To the reader: each result here is what a machine-learned model estimates the named functional would give, not a calculation or measurement. Some random noise has been added.

The estimated HSE06 result for the complex binding energy (sum of the two neutral formation energies minus that of the neutral pair) of a pair of adjacent defects in monolayer MoSe2 comprising one F atom in place of a host Se atom and substitutional Ti on the Mo site is about 2.1 eV.
The defect-pair binding energy (all species neutral, positive for attraction) that estimated HSE06 assigns to the 1NN complex of a single In atom replacing Be with one Co atom in an interstitial position in BeO (P63mc) is -0.2 eV.
In the case of the Zr5Ge3/SiGe(001) heterointerface hosting the Cu_i defect (remark: an idealized interface), the minimum segregation energy (interface minus semiconductor interior, at the most favourable site) from estimated r2SCAN is -1.6 eV.
The estimated HSE06 number for the pair dissociation energy (energy needed to split the neutral pair into isolated neutral defects) of Zn at an interstitial site directly beside S occupying one Si site in SiGe is 1.8 eV.
